Output of a DFT surrogate.

ML-r²SCAN run on Ta₂₁CuP₇Se₇S₂ (I4mm, No. 107) finished: plasma frequency ωp = 2.88 eV
ML-r²SCAN run on ZrHfGeP (P6₃mc, No. 186) finished: plasma frequency ωp = 3.93 eV
ML-r²SCAN run on Mg₂Ag₃Sn (P2/m, No. 10) finished: plasma frequency ωp = 6.06 eV
ML-r²SCAN run on V₂Al₃Sb (P3̄m1, No. 164) finished: plasma frequency ωp = 2.17 eV
ML-r²SCAN run on RuRh6Zn (P4/mmm) finished: plasma frequency ωp = 5.10 eV
ML-r²SCAN, from the Fermi surface run on La2Pd3AgGa4 (P-4m2) finished: average plasma frequency = 4.39 eV
ML-r²SCAN run on ZrCuAgZn (P2/m, No. 10) finished: plasma frequency ωp = 3.94 eV
ML-r²SCAN run on LaAg6Si2 (P4/mmm) finished: plasma frequency ωp = 4.86 eV
ML-r²SCAN run on SrCo₃Si₇ (R3̄c, No. 167) finished: plasma frequency ωp = 2.41 eV
ML-r²SCAN, from the Fermi surface run on MnNi (Pm3̄m, No. 221) finished: average plasma frequency = 6.68 eV
ML-r²SCAN run on Ca₂CuAg (Amm2, No. 38) finished: plasma frequency ωp = 4.98 eV
ML-r²SCAN run on UHg (Pm3̄m, No. 221) finished: plasma frequency ωp = 3.39 eV